These calculated values have been blurred a little, so none is exact.

The approximate DFT (r2SCAN) transition level above valence band (-2/-3) for an aluminum–carbon defect pair (Al_C–C_i) in cubic diamond (C) (remark: the host may rearrange around Al_C–C_i(-3)) is about 4.2 eV.
The approximate PBE0 prediction for the transition level above valence band (-3/-5) of a strontium–tungsten defect pair (Sr_Hf–W_Hf) in HfZrO4 (Pc, #7, ordered mixed crystal) (remark: some electrons of Sr_Hf–W_Hf(-5) may be the host's own; Sr_Hf–W_Hf(-5) may not be converged) is 5.55 eV.
The approximate DFT (r2SCAN) segregation energy per defect for a Σ7(123) grain boundary in Mo, second form, with C for its tight atom is -2.7 eV.
The table lists the approximate DFT (r2SCAN) migration barrier (in all three dimensions) for diffusion of the In_Y-V_Y complex in bixbyite Y2O3 (Ia-3, #206, 3- charge state) as about 2.71 eV.
Evaluating the transition level above valence band (+5/+4) for a carbon–fluorine defect pair (C_O–F_O) in alpha-Al2O3 (R-3c, #167) (remark: C_O–F_O(+5) may not be converged; C_O–F_O(+4) may not be converged; the host may rearrange around C_O–F_O(+5)) with approximate PBE0 gives about 1.5 eV.
The approximate hybrid DFT (HSE06) prediction for the metastable transition level below conduction band (+1/0) of a carbon–magnesium defect pair (C_N–Mg_Al) in wurtzite AlN is about 5.72 eV.
In this work, the transition level above valence band (+2/-2) for F on O's site next to F on O's site in HfZrO4 (Pc, an ordered alloy) at the approximate PBE0 level is about 5.94 eV.
The approximate DFT (r2SCAN) result for the upper bound on the migration barrier (in all three dimensions) of Mn_i diffusion in α-quartz GeO2 (P3121, #152, 2+ charge state, unpaired electrons: 5) is 1.4 eV.
Here the conduction offset (film less substrate) for Fm-3m MgO(100) on top of F-43m YNiSb(100) is given by approximate r2SCAN+rVV10 with HSE06 band edges as 2.9 eV.
[approximate hybrid DFT (HSE06)] The binding energy (positive if they attract) (between neutral defects) for a niobium–vacancy defect pair (Nb_W–V_Se) in 2H-WSe2 is 0.07 eV.
Note that the approximate hybrid DFT (HSE06) transition level above valence band (-1/-3) for a boron–vacancy defect pair (B_Si–V_O) in sinoite (Si2N2O) (remark: the host may rearrange around B_Si–v_O(-3); B_Si–v_O(-3) may not be converged; at or just beyond a band edge in HSE06) is 7.1 eV.
The short answer is that the approximate DFT (r2SCAN) shift of the band offsets (AlAs less GaAs) for In in place of Al or Ga at the interface of AlAs on GaAs(001) (0.78×10¹⁴ per cm²) is 0.02 eV.
For reference, the approximate HSE06 + spin-orbit coupling hole barrier from the first layer into the second for the SiGe (Ge fraction 0.75)/Si heterojunction grown on Si0.25Ge0.75(110) is about 0.47 eV.
The predicted valence offset (film less substrate) for Fd-3m Si(100) on Fd-3m CoCr2O4(100), using approximate r2SCAN+rVV10 with HSE06 band edges, is 1.89 eV.
The value we adopt for the approximate DFT (r2SCAN) segregation energy (from the interior of Si) of Si0.75Ge0.25 on (001) Si with B substitution for either Ge or Si at the interface (areal density 0.84 × 10¹⁴ cm⁻²) (remark: the alloy is an ordered stand-in) is -0.15 eV.
